Estimated by a model fitted to DFT

Formula	Space group	Case	Theory	Neutral complex dissociation energy [eV]
HfO2	Pca21	Al on the Hf site paired with Li on the Hf site	ML-HSE06	1.37